Surrogate-model predictions

## Pt$_{2}$Si (112) [I4/mmm]/PtF$_{4}$ (110) [Fdd2] junction
ML-estimated r2SCAN+rVV10 results
remark: this method failed a lab check: work of separation
W$_{sep}$: 1.31 J/m2

## ScRh$_{3}$ (100) [Pm$\bar{3}$m]/LaRu$_{2}$ (100) [Fd$\bar{3}$m] junction
ML-estimated r2SCAN+rVV10 results
W$_{sep}$: 4.26 J/m2

## P63/mcm Hf5Ge3(0001) on P-3m1 Ta2C(0001)
ML-estimated r2SCAN+rVV10 results
W$_{sep}$: 4.35 J/m2

## P6/mmm AlB2(0001) on P-3m1 Ba3MgNb2O9(0001)
ML-estimated r2SCAN+rVV10 results
remark: this method failed a lab check: work of separation
W$_{sep}$: 1.53 J/m2